Machine-learning estimates, not calculations

Formula; Case; Method; Binding energy for Ti_In(0) + W_In(+1) → Ti_In–W_In(+1) [eV]
zinc-blende InP; Ti occupying one In site next to the W-on-In substitution; ML-estimated HSE06; 0.15